Neural-network predictions for real and hypothetical materials (not calculations):

Task: estimate the ML-r2SCAN with HSE06 band edges result for a Mg_{i} center in MgLu2O4 in Cmcm, No. 63 (in the growth that favours it most) (remark: further charges may be stable).
Answer: defect formation energy at mid-gap -0.4 eV

Q: What does ML-r2SCAN with HSE06 band edges give for a Mg_{i} center in Mg2SnO4 in Cmce, No. 64 (in the growth that favours it most) (remark: further charges may be stable)?
A: The defect formation energy at mid-gap is 0.8 eV.

Task: estimate the ML-r2SCAN with HSE06 band edges result for a Sr_{Ag} center in Ag4HgGe2S7 in Cc, No. 9 (in the growth that favours it most) (remark: further charges may be stable).
Answer: defect formation energy at mid-gap 0.7 eV

Task: estimate the ML model of the study of a defect (r2SCAN, against HSE06's band edges) result for a C_{O} center in ZnO in P6_3mc, No. 186 (remark: further charges may be stable).
Answer: defect formation energy at mid-gap under the most favorable growth conditions 4.2 eV

Task: estimate the ML-r2SCAN with HSE06 band edges result for an O_{i} center in Y3O3(PO4) in R3m, No. 160 (in the growth that favours it most) (remark: further charges may be stable).
Answer: defect formation energy at mid-gap 1.3 eV

Task: estimate the ML-r2SCAN with HSE06 band edges result for a Ge_{Sb} center in arsenopyrite-type RhSb2 (in the growth that favours it most) (remark: further charges may be stable).
Answer: defect formation energy at mid-gap 0.3 eV

Q: What does ML-r2SCAN+rVV10 with HSE06 band edges give for interstitial As in MgGeTe2 in R-3m (in the growth that favours it most) (remark: further charges may be stable)?
A: The defect formation energy at mid-gap is 1.5 eV.

Q: What does an ML model of the study of a defect (r2SCAN+rVV10, against HSE06's band edges) give for Ru on S's site in Sr3Ir2S5O11 in Pbca (remark: further charges may be stable)?
A: The defect formation energy at mid-gap under the most favorable growth conditions is 3.2 eV.

Q: What does ML-r2SCAN with HSE06 band edges give for Ga on Bi's site in Bi4Si3O12 in I-43d (in the growth that favours it most) (remark: further charges may be stable)?
A: The defect formation energy at mid-gap is 1.5 eV.

Q: What does an ML model of the study of a defect (r2SCAN, against HSE06's band edges) give for a P_{S} center in Cu2ZnIn2S5 in Cm, No. 8 (remark: further charges may be stable)?
A: The defect formation energy at mid-gap under the most favorable growth conditions is 0.7 eV.

Task: estimate the ML-r2SCAN with HSE06 band edges result for a K_{Ba} center in Ba2MgWO6 in Fm-3m, No. 225 (in the growth that favours it most) (remark: further charges may be stable).
Answer: defect formation energy at mid-gap 0.1 eV

Task: estimate the ML-r2SCAN+rVV10 with HSE06 band edges result for a Se_{i} center in FeIn2Se4 in I-4, No. 82 (in the growth that favours it most) (remark: further charges may be stable).
Answer: defect formation energy at mid-gap 1.3 eV

Task: estimate the ML-r2SCAN with HSE06 band edges result for a Rh_{B} center in aragonite-type PrBO3 (in the growth that favours it most) (remark: further charges may be stable).
Answer: defect formation energy at mid-gap 1.9 eV

Q: What does ML-r2SCAN+rVV10 with HSE06 band edges give for a V_{As} center in Cs2As3 in Fmmm, No. 69 (in the growth that favours it most) (remark: further charges may be stable)?
A: The defect formation energy at mid-gap is 0.8 eV.

Q: What does ML-r2SCAN with HSE06 band edges give for N on O's site in ErPO4 in I41/amd (in the growth that favours it most) (remark: further charges may be stable)?
A: The defect formation energy at mid-gap is 1.1 eV.

Task: estimate the ML-r2SCAN+rVV10 with HSE06 band edges result for a Tb_{Al} center in Li2Y2AlInS7 in P-1, No. 2 (in the growth that favours it most) (remark: further charges may be stable).
Answer: defect formation energy at mid-gap 0.9 eV

Q: What does ML-r2SCAN+rVV10 with HSE06 band edges give for a Po_{i} center in ordered Mg0.5Cd0.5Po in Pmn2_1, No. 31 (in the growth that favours it most) (remark: further charges may be stable)?
A: The defect formation energy at mid-gap is 1.4 eV.

Task: estimate the ML model of the study of a defect (r2SCAN, against HSE06's band edges) result for a H_{i} center in CsCeAgS3 in Cmcm, No. 63 (remark: further charges may be stable).
Answer: defect formation energy at mid-gap under the most favorable growth conditions 0.9 eV

Task: estimate the ML model of the study of a defect (r2SCAN, against HSE06's band edges, with one trapped carrier's self-interaction removed) result for interstitial H in Zn16S17 in C2 (remark: further charges may be stable).
Answer: defect formation energy at mid-gap under the most favorable growth conditions 1.7 eV

Q: What does an ML model of the study of a defect (r2SCAN, against HSE06's band edges) give for Zn on Si's site in SiC in P63mc (remark: further charges may be stable)?
A: The defect formation energy at mid-gap under the most favorable growth conditions is 3.5 eV.

Q: What does ML-r2SCAN with HSE06 band edges give for a V_{S} center in NaScGa4S8 in Fddd, No. 70 (in the growth that favours it most) (remark: further charges may be stable)?
A: The defect formation energy at mid-gap is 1.5 eV.

Task: estimate the ML-r2SCAN+rVV10 with HSE06 band edges result for a Si_{Al} center in MgAl2Se2S2 in R-3m, No. 166 (in the growth that favours it most) (remark: further charges may be stable).
Answer: defect formation energy at mid-gap 0.7 eV

Task: estimate the ML-r2SCAN with HSE06 band edges result for a V_{Ca} center in Ca4Nb2O9 in P2_1, No. 4 (in the growth that favours it most) (remark: further charges may be stable).
Answer: defect formation energy at mid-gap 1.0 eV

Q: What does ML-r2SCAN with HSE06 band edges give for a Mn_{Mo} center in Al2Mo3O12 in Pbcn, No. 60 (in the growth that favours it most) (remark: further charges may be stable)?
A: The defect formation energy at mid-gap is 2.9 eV.